Estimates for ideal, clean interfaces

1. Pnma ZrPtGe(001) on I4/mmm Bi2O2Te(101): surrogate r²SCAN+rVV10 (remark: this method failed a lab check: work of separation) interface separation energy 1.63 J m-2
2. I41/amd GdVO4(100) on F-43m BeSe(111)A: surrogate r²SCAN+rVV10 interface separation energy 1.23 J m-2
3. C2/m CuAl(11-2)/P-4m2 CdZnTe2(112) [zincblende (110)]: surrogate r²SCAN+rVV10 (remark: this method failed a lab check: work of separation) interface separation energy 1 J m-2
4. Pm-3m BaMoO3(100)/Cmcm VB(010): surrogate r²SCAN+rVV10 interface separation energy 4.1 J m-2
5. Fm-3m ErAs(100)/P6_3/mmc Tc(10-10): surrogate r²SCAN+rVV10 interface separation energy 2.69 J m-2
6. Fm-3m Th(100)/Fd-3m Y2Ti2O7(100): surrogate r²SCAN+rVV10 (remark: this method failed a lab check: work of separation) interface separation energy 1.95 J m-2
7. Ti(0001) on BeAl2O4(100) (olivine structure): surrogate r²SCAN+rVV10 (remark: this method failed a lab check: a work of adhesion's change between two substrates) work of interfacial separation per unit area 2.39 J m-2
8. Ga(010)/TaSi2(10−11): surrogate r²SCAN+rVV10 (remark: this method has passed no lab check, and failed one on pairs that react) work of interfacial separation per unit area 2.35 J m-2
9. Al(111)/polar orthorhombic hafnia-type HfO2(210): surrogate r²SCAN+rVV10 (remark: this method failed a lab check: a work of adhesion's change between two substrates) work of interfacial separation per unit area 1.27 J m-2
10. P4/mbm YB4(001) on I4/mmm Ca4As2O(001): surrogate r²SCAN+rVV10 (remark: this method failed a lab check: work of separation) interface separation energy 2.07 J m-2
11. P6/mmm SrPd5(10-10)/Pm-3m Cu3Au(111): surrogate r²SCAN+rVV10 interface separation energy 3.25 J m-2
12. R-3m PtCoO2(0001)/P4/mmm Ca3BN3(110): surrogate r²SCAN+rVV10 (remark: this method failed a lab check: work of separation) interface separation energy 3.06 J m-2
13. Na(110) on In2O3(01−12) (corundum structure): surrogate r²SCAN+rVV10 (remark: this method failed a lab check: a work of adhesion's change between two substrates) work of interfacial separation per unit area 1.32 J m-2
14. Pbam Pb3O4(110)/F-43m BeS(111)B: surrogate r²SCAN+rVV10 interface separation energy 1.34 J m-2
15. Cmcm HfSi2(021)/I-42d CuInSe2(101): surrogate r²SCAN+rVV10 (remark: this method failed a lab check: work of separation) interface separation energy 1.03 J m-2
16. P6_3/mmc PdTe(0001)/Pnma Ni2Si(001): surrogate r²SCAN+rVV10 interface separation energy 2.95 J m-2
17. Hf(0001) on LaScO3(100) (orthorhombic perovskite structure): surrogate r²SCAN+rVV10 (remark: this method failed a lab check: a work of adhesion's change between two substrates) work of interfacial separation per unit area 2.19 J m-2
18. Sr(111) on V-ended V3Si(001) (A15 structure): surrogate r²SCAN+rVV10 (remark: this method has passed no lab check, and failed one on pairs that react) work of interfacial separation per unit area 1.62 J m-2
19. P6_3/mmc Ti3SiC2(0001)/Fm-3m Ar(111): surrogate r²SCAN+rVV10 (remark: this method failed a lab check: work of separation) interface separation energy 0.22 J m-2
20. P6_3/mmc NiSb(10-10)/P4/nmm BiOCl(001): surrogate r²SCAN+rVV10 (remark: this method failed a lab check: work of separation) interface separation energy 0.21 J m-2
21. Im-3m Mo(110) on Fm-3m MgSe(100): surrogate r²SCAN+rVV10 (remark: this method failed a lab check: work of separation) interface separation energy 1.63 J m-2
22. I41/amd WB(112) on Fd-3m SrPd2(100): surrogate r²SCAN+rVV10 interface separation energy 2.73 J m-2
23. Re(0001)/zinc blende-type BN(110): surrogate r²SCAN+rVV10 (remark: this method failed its lab check) work of interfacial separation per unit area 2.41 J m-2
24. P4_2/mnm MoO2(100)/P6_222 NbGe2(10-11): surrogate r²SCAN+rVV10 interface separation energy 1.55 J m-2
25. R-3m PtCoO2(0001)/R-3 YI3(0001): surrogate r²SCAN+rVV10 (remark: this method failed a lab check: work of separation) interface separation energy 1.27 J m-2
26. I4/mmm TiH2(101)/P6/mmm ZrB2(0001): surrogate r²SCAN+rVV10 interface separation energy 5 J m-2
27. Fd-3m LaRh2(110) on I4/mmm TiH2(101): surrogate r²SCAN+rVV10 interface separation energy 2.79 J m-2
28. Pm-3n Nb3Au(100) on C2221 Y3TaO7(100): surrogate r²SCAN+rVV10 (remark: this method failed a lab check: work of separation) interface separation energy 1.97 J m-2
29. I-42d CuInTe2(103) on Fm-3m Ar(111): surrogate r²SCAN+rVV10 interface separation energy 0.14 J m-2
30. Fm-3m LiF(100)/Cmc2_1 Si2N2O(110): surrogate r²SCAN+rVV10 interface separation energy 1.04 J m-2
31. Pm-3m ScAl3(110)/Fm-3m Pt(110): surrogate r²SCAN+rVV10 interface separation energy 6.46 J m-2
32. P6/mmm ThIr5(11-21)/Immm CsS(010): surrogate r²SCAN+rVV10 (remark: this method failed a lab check: work of separation) interface separation energy 1.33 J m-2